Q: What does ML-r2SCAN give for cubic SrCu7O12 (Im-3, No. 204)?
A: The mass density is 6.28 g cm⁻³.